Properties predicted by machine learning for possibly hypothetical materials:

With ML-HSE, we obtain for the (11-1) surface of YAgCr2O8 (C2/c) (from the bulk band edges) an IP of 7.79 eV.
Calculations on the (10-11) surface of rhombohedral potassium hexanitroruthenate(II) (K4Ru(NO2)6) (R-3, no. 148) (from the bulk band edges) with ML-r²SCAN yield an IP of 5.48 eV.
Calculations on layered perovskite dipotassium manganese tetrafluoride (110) (from the bulk band edges) with ML-r2SCAN+U yield an IP of 5.29 eV.
Calculations on the (112) surface of MgZrMnSe2S2 (Pmma) (from the bulk band edges) with ML-r2SCAN+rVV10 yield an IP of 5.42 eV.
With ML-HSE, we obtain for triclinic AuO12Rh2V3 (001) (P-1, no. 2) (from the bulk band edges) an IP of 7.34 eV.
With ML-HSE, we obtain for the (110) surface of Au2CuTaTe4 (P-42m) (from the bulk band edges) an IP of 4.65 eV.
With ML-r2SCAN+rVV10, we obtain for tetragonal AsGa2Sb (101) (I-42d, no. 122) (from the bulk band edges) an IP of 4.72 eV.
With ML-HSE, we obtain for rhombohedral Cr9O53SrTe14 (0001) (R-3m, no. 166) (from the bulk band edges) an IP of 6.91 eV.
With ML-r²SCAN, we obtain for rhombohedral Br2I4Li4Na8S3 (0001) (R32, no. 155) (from the bulk band edges) an IP of 6.03 eV.
With ML-HSE, we obtain for the (11-1) surface of monoclinic lanthanum orthoantimonate (LaSbO4) (C2/c, no. 15) (from the bulk band edges) an IP of 6.77 eV.
Calculations on monoclinic O21PbTa3Y8 (001) (C2, no. 5) (from the bulk band edges) with ML-HSE yield an IP of 5.44 eV.
Calculations on triclinic Mo7O32SZr4 (111) (P1, no. 1) (from the bulk band edges) with ML-HSE yield an IP of 9.41 eV.
With ML-HSE, we obtain for orthorhombic Am3GaO6 (110) (Cmc21, no. 36) (from the bulk band edges) an IP of 4.97 eV.
Calculations on the (110) surface of tetragonal sodium hexafluoroniobate(V) (NaNbF6) (P42/mcm, no. 132) (from the bulk band edges) with ML-HSE yield an IP of 11.62 eV.
Calculations on monoclinic I4MgN4Zn (10-1) (C2/m, no. 12) (from the bulk band edges) with ML-r2SCAN+rVV10 yield an IP of 6.33 eV.
Calculations on cubic Bi2MgTe4 (111) (Fd-3m, no. 227) (from the bulk band edges) with ML-HSE yield an IP of 5.19 eV.